Estimates for ideal, clean interfaces

TaSb$_{2}$(001) grown on Cu$_{3}$Al(100) was studied in surrogate r2SCAN+rVV10, where its interfacial work of separation equals 2.79 J m-2.
Within surrogate r2SCAN+rVV10, Ti$_{2}$AlC(0001) grown on TaN(11$\bar{2}$0) [P$\bar{6}$m2] is found to have an interfacial work of separation of 4.11 J m-2.
Ti$_{3}$AlC(110) grown on TaSe$_{3}$(001) was studied in surrogate r2SCAN+rVV10, where its interfacial work of separation equals 3.5 J m-2.
Pnma NiSi(011) on Pna21 ZnGeN2(100) was studied in surrogate r2SCAN+rVV10 (remark: this method failed a lab check: work of separation), where its interfacial work of separation equals 3.09 J m-2.
Zn(0001)/YF$_{3}$(001) was studied in surrogate r2SCAN+rVV10 (remark: this method failed a lab check: a work of adhesion's change between two substrates), where its interfacial work of separation equals 0.42 J m-2.
Within surrogate r2SCAN+rVV10, Pd$_{7}$Se$_{4}$(010) grown on TiO$_{2}$(101) [P4$_{2}$/mnm] (remark: this method failed a lab check: work of separation) is found to have an interfacial work of separation of 0.8 J m-2.
I4/m Nb5Te4(100) on R3c BiAlO3(11-20) was studied in surrogate r2SCAN+rVV10 (remark: this method failed a lab check: work of separation), where its interfacial work of separation equals 0.82 J m-2.
Sr$_{2}$GeSe$_{4}$(100) grown on LiAlGe(110) was studied in surrogate r2SCAN+rVV10, where its interfacial work of separation equals 0.68 J m-2.
P6/mmm MgB2(10-10) on Cmcm Pd3S(110) was studied in surrogate r2SCAN+rVV10, where its interfacial work of separation equals 3.8 J m-2.
SrSn(111) grown on YB$_{2}$(10$\bar{1}$1) was studied in surrogate r2SCAN+rVV10, where its interfacial work of separation equals 1.37 J m-2.
Within surrogate r2SCAN+rVV10, K$_{3}$Sb(10$\bar{1}$0) grown on GaS(0001) is found to have an interfacial work of separation of 0.29 J m-2.
Within surrogate r2SCAN+rVV10, Zr$_{3}$Te(100) grown on PbZrO$_{3}$(001) (remark: this method failed a lab check: work of separation) is found to have an interfacial work of separation of 2.19 J m-2.
Within surrogate r2SCAN+rVV10, NiAl(110)/Mo$_{2}$B(101) (remark: this method has passed no lab check, and failed one on pairs that react) is found to have an interfacial work of separation of 3.67 J m-2.
Within surrogate r2SCAN+rVV10, SiO$_{2}$(101) [I$\bar{4}$2d] grown on KErTe$_{2}$(10$\bar{1}$4) is found to have an interfacial work of separation of 1.67 J m-2.
Within surrogate r2SCAN+rVV10, ZrSi(010) grown on Rh(110) is found to have an interfacial work of separation of 4.68 J m-2.
Within surrogate r2SCAN+rVV10, Zn(0001) on Li2CO3(001) (zabuyelite structure) (remark: this method failed a lab check: a work of adhesion's change between two substrates) is found to have an interfacial work of separation of 0.28 J m-2.
BeTe(110) grown on SrGd$_{2}$O$_{4}$(001) was studied in surrogate r2SCAN+rVV10, where its interfacial work of separation equals 0.79 J m-2.
Within surrogate r2SCAN+rVV10, Cu(111)/Ti-terminated Ti$_{2}$AlN(0001) (remark: this method has passed no lab check, and failed one on pairs that react) is found to have an interfacial work of separation of 4.46 J m-2.
Within surrogate r2SCAN+rVV10, Ba$_{2}$Nb$_{5}$O$_{9}$(001) grown on Ti$_{3}$Al(0001) is found to have an interfacial work of separation of 2.27 J m-2.
ScPd$_{3}$(100) grown on cubic CdS(110) was studied in surrogate r2SCAN+rVV10 (remark: this method failed a lab check: work of separation), where its interfacial work of separation equals 1.85 J m-2.
Within surrogate r2SCAN+rVV10, PdGe(011) grown on MgB$_{2}$(10$\bar{1}$1) is found to have an interfacial work of separation of 2 J m-2.
CoAl(110)/Ta$_{2}$O$_{5}$(110) was studied in surrogate r2SCAN+rVV10 (remark: this method failed a lab check: a work of adhesion's change between two substrates), where its interfacial work of separation equals 1.34 J m-2.
Within surrogate r2SCAN+rVV10, Cu$_{2}$CdSiS$_{4}$(110) grown on PtS(110) is found to have an interfacial work of separation of 0.7 J m-2.
Within surrogate r2SCAN+rVV10, Pt(100) grown on HfC(100) is found to have an interfacial work of separation of 4.01 J m-2.
Sc$_{3}$InN(110) grown on GeSe(100) was studied in surrogate r2SCAN+rVV10 (remark: this method failed a lab check: work of separation), where its interfacial work of separation equals 1.71 J m-2.
SrPd$_{5}$(10$\bar{1}$0) grown on PbSe(100) was studied in surrogate r2SCAN+rVV10 (remark: this method failed a lab check: work of separation), where its interfacial work of separation equals 1.75 J m-2.
Within surrogate r2SCAN+rVV10, V$_{3}$Si(100) grown on GdNbO$_{4}$(110) (remark: this method failed a lab check: work of separation) is found to have an interfacial work of separation of 2.08 J m-2.
Within surrogate r2SCAN+rVV10, Pt$_{2}$Si(100) grown on MnGa(001) is found to have an interfacial work of separation of 3.66 J m-2.
Within surrogate r2SCAN+rVV10, Zn(0001)/Mo$_{5}$Si$_{3}$(101) (remark: this method has passed no lab check, and failed one on pairs that react) is found to have an interfacial work of separation of 2.76 J m-2.
Within surrogate r2SCAN+rVV10, La$_{2}$O$_{2}$Te(102) grown on LiOH(001) is found to have an interfacial work of separation of 0.51 J m-2.
Within surrogate r2SCAN+rVV10, HfGe$_{2}$(010) grown on ThN(100) is found to have an interfacial work of separation of 3.25 J m-2.
Within surrogate r2SCAN+rVV10, Ti$_{5}$Te$_{4}$(110) grown on ZrGe$_{2}$(010) is found to have an interfacial work of separation of 1.25 J m-2.